Neural-network predictions for known or invented materials (not simulated directly):

| Formula | Symmetry | Case | Method | Remark | Result |
|---|---|---|---|---|---|
| CaMgAuGa intermetallic | C2/m | - | ML-r2SCAN | - | predicted energy band gap 0.0 eV |
| cubic perovskite SrSiO3 | - | Cu substitutional on Sr | an ML model of the study of a defect (r2SCAN, against HSE06's band edges, with one trapped carrier's self-interaction removed) | further charges may be stable | formation energy of the defect with the Fermi level at mid-gap, under growth conditions that favour it 1.8 eV |
| Au(001)/CaSnO3(001) stack | - | - | ML-r2SCAN+rVV10 | this method failed a lab check | ideal work of separation 1.0 J/m2 |
| Al(111)–SnO monolayer interface | - | - | ML-r2SCAN+rVV10 | - | work per unit area to rigidly separate the interface 0.5 J/m2 |
| BeZnSi2N4 | I-4 | - | ML-GW (G0W0 from r2SCAN) | - | predicted energy band gap 5.4 eV |
| glassy Si32.8Y1.7O60.3N5.2 | - | - | an ML model of a learned potential | - | density 2.4 g cm⁻³ |
| InGa3As4 (indium gallium arsenide) | I-42m | (001) facet | ML-r2SCAN | - | E_vac − E_VBM 5.1 eV |
| YLu4Mn5 | R-3m | (10-14) surface | ML-r2SCAN | - | E_vac − EF 3.2 eV |
| monolayer PtS2 on ZrC(100) | - | - | ML-r2SCAN+rVV10 | - | work per unit area to rigidly separate the interface 0.8 J/m2 |
| VNi2/AlN(0001) | - | - | ML-r2SCAN with HSE06 band edges | this method failed a lab check | Schottky barrier height for electrons 2.9 eV |
| GdZrRh2 intermetallic | I4/mmm | (312) facet | ML-r2SCAN | - | E_vac − EF 3.2 eV |
| Ru2B3 (ruthenium boride) | P63/mmc | - | ML-PBEsol | - | bulk resistivity at room temperature 5 μΩ·cm |
| RuAl(110) on In2O3(0001) (corundum structure) | - | - | ML-r2SCAN+rVV10 with HSE06 band edges | - | Schottky barrier height for electrons -0.5 eV |
| SrGe on ZnSe(001) | - | - | ML-r2SCAN | - | areal energy density of the interface -1.4 J/m2 |
| Ba2P2S6 | P21/c | N substitutional on S | ML-HSE06 | further charges may be stable | charge-state transition level (0/-) referenced to the VBM 1.3 eV |
| Sr4Mg2Cr3Pd24 | Cmm2 | - | ML-r2SCAN, quasi-harmonic to first order | - | r2SCAN-calculated average linear thermal expansivity at T = 300 K 13 ppm/°C |
| Sr4RhTaO8 (strontium rhodium tantalum oxide) | Cmmm | H in an interstitial position, growth conditions most conducive to defect formation | ML-r2SCAN with HSE06 band edges | further charges may be stable | formation energy for EF in the middle of the band gap 1.4 eV |
| LaAc2TaO7 | Cmcm | (011) surface, from the bulk band edges | ML-r2SCAN | - | E_vac − E_VBM 5.7 eV |
| glassy Al-Hf-Si-O (cation ratio Al:Hf:Si = 53:27:20) | - | - | ML-r2SCAN+rVV10 | a learned potential made the glass | Young's modulus 130 GPa |
| CuZn(110)/TaB(101) stack | - | - | ML-r2SCAN+rVV10 | this method failed a lab check | ideal work of separation 3.3 J/m2 |
| amorphous As75Sr25 oxynitride with 14% N | - | - | ML-r2SCAN | a learned potential made the glass | ΔEf -2.0 eV/atom |
| Fe2Pd8As (iron palladium arsenide) | C2/m | (201) facet | ML-r2SCAN | - | γ_surf 1.5 J/m2 |
| ZnLi3NaTeO6 | C2 | - | ML-r2SCAN | - | conduction-band effective mass 0.5 m_0 |
| Rb2Se2 (rubidium selenide) | P-62m | As substitutional on Se | ML-HSE06 | further charges may be stable | charge-state transition level (0/-) referenced to the VBM 1.7 eV |